Machine-learning estimates, not calculations

At the estimated HSE06 level, a complex of Ga on the P sublattice and the Ba-on-In substitution at nearest-neighbour separation in zinc-blende InP in F-43m shows a complex binding energy for total charge +3 of 1.55 eV.

At the surrogate HSE06 level, a complex of a Co atom occupying a C site and a Si vacancy in 4H-SiC shows an energy gain upon Co_C(0) + v_Si(-1) → Co_C–v_Si(-1) of 4.83 eV.